| Formula | Symmetry | Functional | Remark | Result |
|---|---|---|---|---|
| CdMg2VF8 | Cmmm | ML-r2SCAN+U | - | Debye temp. (from avg. phonon frequency) 539 K |
| orthorhombic TaZn6Ag3Rh2Au12 | Pnma | ML-r2SCAN meta-GGA | probably metallic, and in good metals electrons carry most of the heat | minimum phonon thermal conductivity 0.586 W/(m·K) |
| monoclinic La3AgSiS7 | P21 | ML-r2SCAN meta-GGA | - | maximum shear piezoelectric response d_shear 12.3 pC/N |
| rhombohedral Co3Ni2In5 | R-3m | ML-r2SCAN meta-GGA | - | maximum local magnetic moment 1.50 Bohr magnetons |